Machine-learning estimates, not calculations

At the ML-predicted HSE06 level, Ta on the La site neighboring F on the O site in hexagonal lanthanum sesquioxide [P-3m1] (remark: shallow levels aren't counted) shows a transition level (+/3+) below Ec of 0.96 eV.

According to ML-estimated HSE06, a native Hf interstitial neighboring Ba on the Hf site in monoclinic hafnium(IV) oxide [P21/c] (remark: shallow levels aren't counted) has a donor level (0/+) below Ec of 1.48 eV.

At the estimated HSE06 level, Zn on the La site neighboring P on the O site in rhombohedral lanthanum aluminium oxide (remark: shallow levels aren't counted) shows a transition level (0/2+) below Ec of 2.96 eV.

According to surrogate HSE06, a H interstitial neighboring N on the Al site in wurtzite aluminium nitride (remark: shallow levels aren't counted) has a double donor level (+/2+) below Ec of 4.74 eV.

According to surrogate HSE06, Sn on Ga's site next to interstitial Fe in InGaZnO4 [P2/m] (an ordered alloy) (remark: shallow levels aren't counted) has a triple donor level (2+/3+) below Ec of 1.82 eV.

At the estimated HSE06 level, Sr on the Zr site neighboring Be on the Zr site in ordered Hf0.5Zr0.5O2 [Pc] (alloy in an ordered configuration) (remark: shallow levels aren't counted) shows an acceptor level (-/0) below Ec of 4.23 eV.

At the ML-estimated HSE06 level, a C interstitial neighboring As on the Si site in α-quartz silicon(IV) oxide (remark: shallow levels aren't counted) shows an acceptor level (-/0) below Ec of 2.96 eV.

According to surrogate HSE06, W on the Zr site neighboring Si on the Zr site in monoclinic zirconium(IV) oxide [P21/c] (remark: shallow levels aren't counted) has a double donor level (+/2+) below Ec of 1.97 eV.

According to ML-predicted HSE06, W on the Ce site neighboring Cl on the O site in ceria (ceric oxide) [Fm-3m] (remark: shallow levels aren't counted) has a double donor level (+/2+) below Ec of 0.68 eV.

According to surrogate HSE06, Al on Ti's site next to Lu on Sr's site in tetragonal SrTiO3 [I4/mcm] (remark: shallow levels aren't counted) has a transition level (0/2+) below Ec of 3.01 eV.